Predictions of a model fitted to DFT for materials that may not exist.

## Y$_{2}$V$_{5}$Co$_{6}$Sb$_{7}$ [I$\bar{4}$m2, tetragonal]
ML-GGA-PBEsol results
Young's modulus: 167 GPa

## YNbO4 [Cmmm]
ML-r²SCAN+U results
Young's modulus: 211 GPa